Rough figures, taken from calculations and perturbed at random

approximate HSE06 predicts that the Sr_Hf-H_i complex in monoclinic HfO2 [P21/c] (remark: the host may rearrange around Sr_Hf–H_i(+2); a lower state of Sr_Hf–H_i(+2) may be missing; the host may rearrange around Sr_Hf–H_i(+1)) has a location of ε(+2/+1) above the valence band edge of 0.51 eV.